Estimates only: a machine-learned model predicted what each named method would give, and no value below is a calculation or measurement. Some random noise has been added.

Our ML-estimated HSE06 estimate of the binding energy (energy released when two neutral defects form a neutral pair) for the 1NN complex of one Zr atom in an interstitial position with a single Li interstitial in SnO is 1.0 eV.
ML-estimated HSE06 | a complex of interstitial Pd and As occupying one Te site at nearest-neighbour separation in ZnTe | neutral-state binding energy | 1.60 eV
Going by ML-estimated HSE06, the pair binding strength (energy by which the neutral pair lies below its separate neutral constituents) for a complex of the W_i defect and substitutional Se on the O site at nearest-neighbour separation in θ-Al2O3 should be 0.0 eV.
For an empty Se lattice site in zinc-blende ZnSe after capturing an interstitial Cu atom, the defect binding energy (pair and separate parts all uncharged, positive means bound) expected from ML-estimated HSE06 is 2.08 eV.
For reference, the ML-estimated HSE06 defect binding energy (pair and separate parts all uncharged, positive means bound) for crystalline InGaZnO4, with Ga and Zn ordered in rows with one Na atom in an interstitial position sitting right next to interstitial Zr is 0.0 eV.
Note on an extra Na atom on the monolayer and one C atom adsorbed on the sheet side by side in monolayer MoSe2 (remark: all defects neutral): binding energy with ML-estimated HSE06 is about 1.6 eV.
The pair stabilization energy (energy saved by combining two neutral defects into a neutral complex) obtained with ML-estimated HSE06 for a complex of the Ru adatom and an extra Fe atom on the monolayer at nearest-neighbour separation in monolayer WS2 is 1.64 eV.
The ML-estimated HSE06 defect-pair binding energy (all species neutral, positive for attraction) for a pair of adjacent defects in Cu2O comprising Cl occupying one O site and the Ga-on-Cu substitution is 1.0 eV.
For a complex of W at an interstitial site and the Sc interstitial at nearest-neighbour separation in 3C-SiC, ML-estimated HSE06 gives the neutral-pair binding energy (positive when the pair is more stable than its separate neutral parts) as about 3.20 eV.
If ML-estimated HSE06 is used for Au at a site normally held by Si with the Co_Si substitutional defect as its nearest neighbour in Si2N2O (Cmc21), the resulting binding energy (neutral pair relative to its separate neutral parts, positive if bound) is 2.57 eV.
According to ML-estimated HSE06, the pair binding energy for In0.5Ga0.5As, with In and Ga in alternate (001) planes (the real alloy is mostly random) with the Sc_i defect sitting right next to one Sn atom in place of a host Ga atom (remark: all defects neutral) equals about 0.0 eV.
For a system consisting of a pair of adjacent defects in monolayer MoSe2 comprising Al on the Mo sublattice and an empty Se lattice site, the ML-estimated HSE06 complex binding energy (sum of the two neutral formation energies minus that of the neutral pair) is 2.17 eV.
ML-estimated HSE06 defect-pair binding energy for a single Ba atom replacing Mo and one Sc atom in an interstitial position side by side in bulk 2H-MoS2 (remark: all defects neutral): about 1.8 eV.
Going by ML-estimated HSE06, the pairwise binding energy for the Pd interstitial and Ge substituting for Zn side by side in ZnO (P63mc) (remark: all defects neutral) should be 1.05 eV.
